AuSr$_{6}$Sb$_{2}$ [No. 189] was studied in ML-r²SCAN+rVV10, where its shear modulus of elasticity equals 18.0 GPa.
the CoCeRb$_{5}$F$_{12}$ (110) surface [No. 122] (from the bulk band edges) was studied in ML-r²SCAN+U, where its VBM depth below vacuum equals 6.33 eV.
ordered SnTe$_{0.25}$S$_{0.75}$ [No. 6] was studied in ML-r²SCAN and r²SCAN+rVV10, where its static dielectric constant κ equals 34.6.
IrGaCrAlO$_{6}$ [No. 58] was studied in ML-r2SCAN meta-GGA, where its bulk elastic modulus equals 198 GPa.